At the ML-r2SCAN meta-GGA level, a RhSn$_{2}$/AlGaN$_{2}$(0001) stack shows an interfacial energy γ of 1.6 J/m².
According to ML-r²SCAN+rVV10, the monolayer MoSi$_{2}$N$_{4}$/copper(111) interface has a work per unit area to rigidly separate the interface of 0.4 J/m².
At the ML-r2SCAN meta-GGA level, ZrAl$_{5}$Cu$_{9}$Pt (Cm) shows a shear modulus of elasticity of 62 GPa.
At the ML-r²SCAN+rVV10 level, Ge$_{18}$As$_{14}$Se$_{58}$S$_{10}$ glass (remark: a learned potential made the glass) shows a gravimetric density of 4.0 g/cm3.